All results below come from a machine-learned surrogate that estimates what the named method would give; none is a calculation or measurement. Some random noise has been added.

The predicted binding energy (positive if they attract) (between neutral defects) for the (Sr_{Ge} + Ru_{Ge}) complex in zinc blende Si0.5Ge0.5 (F-43m, no. 216, chemically ordered alloy), using ML-estimated HSE, is 0.97 eV.
Question: For the Zr_Si-Al_Si associate in diamond cubic Si, what is the binding energy (positive if they attract) (between neutral defects) in ML-estimated HSE? Answer: 0.7 eV.
Using ML-estimated HSE, we find that the pair binding energy (energy cost of separating the pair) for neutral pair from neutral constituents for the Co–Be complex (Co_{i}–Be_{Si}) in zinc-blende Si0.5Ge0.5 (an ordered alloy) is 1.92 eV.
If ML-estimated HSE is used for the B-Br pair (B_{i}–Br_{Ge}) in zincblende Si0.5Ge0.5 (ordered arrangement of the alloy atoms), the resulting pairing energy (neutral pair from neutral constituents, energy released on pairing) is 3.72 eV.
Question: For the O$_{\mathrm{Si}}$–Br$_{\mathrm{Si}}$ pair in zinc blende SiGe (ordered alloy), what is the binding energy E$_b$ (energy cost of separating the pair) for neutral defects in ML-estimated HSE? Answer: 1.40 eV.
In ML-estimated HSE, the association energy for neutral defects (positive if bound) associated with a rhenium–silver defect pair (Re_Si–Ag_i) in zinc-blende Si0.5Ge0.5 (ordered alloy structure) is about 1.7 eV.
We consider an extra N atom between lattice sites bound to the vacancy-dopant cluster Be2V in diamond cubic Si (Fd-3m) (remark: all defects neutral), for which the ML-estimated HSE interstitial-to-cluster binding energy is 4.2 eV.
In this work, the complex binding energy (neutral defects, energy released on pairing) for the S–Fe complex (S_i–Fe_Ge) in diamond-cubic germanium (Fd-3m) at the ML-estimated HSE level is 1.4 eV.
The interstitial trapping energy (energy before capture minus energy after, neutral charge states throughout) that ML-estimated HSE assigns to Ge containing an interstitial Fe atom attached to a vacancy decorated with two Al on adjacent substitutional sites is about 2.9 eV.
What does ML-estimated HSE give for the interstitial detachment energy (cost of moving the added interstitial far from the cluster, all species neutral) of the vacancy-dopant cluster Bi2V in elemental silicon with the Cu_i defect attached? 3.1 eV.
For the binding energy (positive if they attract) (between neutral defects) for vanadium at a substitutional site adjacent to cobalt at a substitutional site in diamond cubic Si, the ML-estimated HSE value is about 2.50 eV.
In ML-estimated HSE, the pairing energy for neutral defects (> 0 is attractive) associated with a defect pair of La at the Ge position and Ca at the Ge position in zincblende GeSi (No. 216, modeled as an ordered alloy) is about 1.60 eV.
For silver at an interstitial site complexed with palladium at an interstitial site (Agᵢ–Pdᵢ) in zinc-blende SiGe (ordered alloy), ML-estimated HSE gives the complex binding energy (neutral defects, positive means attraction) as 0.8 eV.
The short answer is that the ML-estimated HSE binding energy (positive if they attract) (between neutral defects) for O_Si–Sc_i in zincblende Si0.5Ge0.5 (an ordered alloy) is about 2.5 eV.
The ML-estimated HSE interstitial trapping energy for germanium (Ge) containing interstitial Pt attached to the As4V complex (remark: all defects neutral) is 2.6 eV.
Turning to the Bᵢ–S_Si pair in diamond cubic Si, the ML-estimated HSE pairing energy (neutral pair from neutral constituents, > 0 is attractive) amounts to 2.6 eV.
If ML-estimated HSE is used for the vacancy-centred SAlV cluster in diamond cubic Si (Fd-3m), the resulting overall cluster binding energy (all species neutral, positive when more stable than the fully separated parts) is 4.3 eV.
